Estimates for ideal, clean interfaces

Pnma CaTiO₃ (100) on top of P2₁/m PbTi₃O₇ (100)
functional: ML-r²SCAN+rVV10
work of separation: 1.08 J/m2

R3̄m PtCoO₂ (0001) on top of Fm3̄m Rb₂Se (110)
functional: ML-r²SCAN+rVV10
remark: this method failed a lab check: work of separation
work of separation: 1.72 J/m2

R3̄m CaCN₂ (011̄2) on top of Fd3̄m La₂Zr₂O₇ (110)
functional: ML-r²SCAN+rVV10
work of separation: 0.85 J/m2

V (110)/C49-structured TiSi₂ (010)
functional: ML-r²SCAN+rVV10
remark: this method has passed no lab check, and failed one on pairs that react
work of separation: 5 J/m2

P63/mmc Ta4AlC3(0001) on P21/c MoO2(010)
functional: ML-r²SCAN+rVV10
work of separation: 3.75 J/m2

I4/mmm MoSi2(001) on I4/mcm Ba3SiO5(001)
functional: ML-r²SCAN+rVV10
remark: this method failed a lab check: work of separation
work of separation: 1.45 J/m2

Fm-3m SnF3(110) on R-3m RbTbSe2(10-14)
functional: ML-r²SCAN+rVV10
work of separation: 0.58 J/m2

I-42d CuPN2(110) on Cmcm CaSO4(010)
functional: ML-r²SCAN+rVV10
work of separation: 0.37 J/m2

Pmmn Cu₃Ge (100) on top of P6₃/mmc LiNbO₂ (0001)
functional: ML-r²SCAN+rVV10
remark: this method failed a lab check: work of separation
work of separation: 0.96 J/m2

Fm3̄m ThGe (100) on top of Pm3̄m LaMg (110)
functional: ML-r²SCAN+rVV10
work of separation: 1.72 J/m2

P4₂/mnm TaO₂ (100) on top of P4/mbm KAlF₄ (102)
functional: ML-r²SCAN+rVV10
remark: this method failed a lab check: work of separation
work of separation: 0.66 J/m2

P6/mmm SrAg₅ (0001) on top of Pm3̄m ScRh₃ (111)
functional: ML-r²SCAN+rVV10
work of separation: 2.77 J/m2

C2/m CoGe (110) on top of I4/mmm TiAl₃ (001)
functional: ML-r²SCAN+rVV10
work of separation: 3.7 J/m2

Pm3̄m MgAu (110) on top of Pnma LaAsTe (001)
functional: ML-r²SCAN+rVV10
remark: this method failed a lab check: work of separation
work of separation: 1.04 J/m2

Im3̄m Nb (111) on top of Pmmn RuB₂ (100)
functional: ML-r²SCAN+rVV10
work of separation: 4.43 J/m2

Pm3̄m NdCd (100) on top of Pm3̄m BaZrO₃ (100)
functional: ML-r²SCAN+rVV10
remark: this method failed a lab check: work of separation
work of separation: 1.68 J/m2

P63/mmc Zr(0001) on P63/mmc InGaO3(11-20)
functional: ML-r²SCAN+rVV10
remark: this method failed a lab check: work of separation
work of separation: 3.89 J/m2

Fm3̄m Au (110) on top of Fm3̄m Pd (111)
functional: ML-r²SCAN+rVV10
work of separation: 2.9 J/m2

Fd3̄m Co₃O₄ (100) on top of Pm3̄m BaSnO₃ (100)
functional: ML-r²SCAN+rVV10
work of separation: 2.3 J/m2

Pnma Ni2Ge(100) on I4/mcm Ir3Si(001)
functional: ML-r²SCAN+rVV10
work of separation: 4.2 J/m2

Fm-3m Al(110) on I4mm BaSrTi2O6(100) [perovskite (110)]
functional: ML-r²SCAN+rVV10
remark: this method failed a lab check: work of separation
work of separation: 1.7 J/m2

P6₃/mcm Ta₅N₆ (0001) on top of P3̄1m SrSb₂O₆ (112̄0)
functional: ML-r²SCAN+rVV10
remark: this method failed a lab check: work of separation
work of separation: 3.85 J/m2

I4/mmm HfH₂ (101) on top of R3̄m NaErS₂ (101̄1)
functional: ML-r²SCAN+rVV10
remark: this method failed a lab check: work of separation
work of separation: 0.97 J/m2

R-3m NaHoS2(10-14) on Cc Cu2SiSe3(010)
functional: ML-r²SCAN+rVV10
work of separation: 0.67 J/m2

F4̄3m ZnSe (110) on top of Pnma SnS (100)
functional: ML-r²SCAN+rVV10
work of separation: 0.28 J/m2

P63/mmc Zr2InN(0001) on P63/mmc V2GaC(0001)
functional: ML-r²SCAN+rVV10
work of separation: 4.49 J/m2

Im3̄m Cr (110) on top of F4̄3m GaAs (100)
functional: ML-r²SCAN+rVV10
remark: this method failed a lab check: work of separation
work of separation: 2.53 J/m2

P6₃/mmc WS₂ (0001) on top of P2₁3 FeSi (100)
functional: ML-r²SCAN+rVV10
work of separation: 0.85 J/m2

Co(0001) on CdF2(110) (fluorite structure)
functional: ML-r²SCAN+rVV10
remark: this method failed a lab check: a work of adhesion's change between two substrates
work of separation: 1.14 J/m2

Pm-3n W(110) on R-3m SrZrN2(10-14)
functional: ML-r²SCAN+rVV10
remark: this method failed a lab check: work of separation
work of separation: 2.62 J/m2

Im-3m Li(100) on Pnma CoB(210)
functional: ML-r²SCAN+rVV10
work of separation: 2.45 J/m2

P6₃/mmc Mo₂GaC (101̄0) on top of P4₂/mnm IrO₂ (100)
functional: ML-r²SCAN+rVV10
work of separation: 2.91 J/m2